Compound; Space group; System; Method; Effective mass of electrons [m_0]
cubic Cs2NaScBr6; No. 225; -; ML-r2SCAN+rVV10; 4.0
hexagonal Y3MgAlS7; No. 173; carriers: both; ML-HSE06 with spin-orbit coupling where it matters, over all directions; 1.02
rhombohedral RbYSe2; No. 166; -; ML-r2SCAN+rVV10; 0.52
monoclinic Mg3MoN4; No. 11; -; ML-r2SCAN; 1.69
Na2La2Fe3Mo5O22; P4/m; -; ML-r2SCAN+U; 4.4
tetragonal Li6NI2Cl; No. 87; -; ML-r2SCAN; 0.39
triclinic Ba7SrCd4Bi4Sb4; No. 2; -; ML-r2SCAN+rVV10; 0.269
hexagonal Bi3FeInO7; No. 173; -; ML-r2SCAN; 0.77
trigonal BeZr6I12; No. 162; -; ML-r2SCAN; 2.06
triclinic Bi2AsS2; No. 2; -; ML-r2SCAN+rVV10, without spin-orbit coupling, over all directions; 0.29
orthorhombic Ra3NpS7; No. 44; -; ML-r2SCAN+rVV10; 11.7
PbHf3O8; P-4m2; -; ML-r2SCAN; 0.59
orthorhombic BaGeZrO5; No. 19; carriers: electrons; ML-HSE06 with spin-orbit coupling where it matters, over all directions; 0.63
TiS5H5Cl3; P21/m; -; ML-r2SCAN+rVV10; 7.5
triclinic W17H16Cl4S; No. 2; -; ML-r2SCAN+rVV10; 3.3
RaHf(AsO4)2; C2/m; -; ML-r2SCAN; 0.58
SrB2Se6; Cmc21; -; ML-r2SCAN+rVV10, without spin-orbit coupling, over all directions; 1.07
tetragonal Zn3Pt2Se2O7; No. 136; -; ML-r2SCAN+rVV10; 0.93
triclinic C8H9NO9Zn; No. 2; -; ML-r2SCAN+rVV10; 6.2
RbAg2AsS4; P3221; -; ML-r2SCAN+rVV10; 0.34
AgBCl4; Pnma; -; ML-r2SCAN; 0.51
orthorhombic PtSiAs; No. 61; -; ML-r2SCAN; 0.38
triclinic CoScO3; No. 2; -; ML-r2SCAN+U; 6.8
triclinic Al2Tl2AuCO7; No. 2; -; ML-r2SCAN; 2.61